ML estimates for known or invented materials.

Calculations on cubic In1 La1 Pd2 [Fm-3m, No. 225] with ML-r²SCAN yield a room-temperature resistivity of 47 uOhm cm. With ML-r²SCAN, we obtain for orthorhombic Al1 Ge3 Hf5 Zr15 [Fddd, No. 70] a room-temperature resistivity of 164 uOhm cm.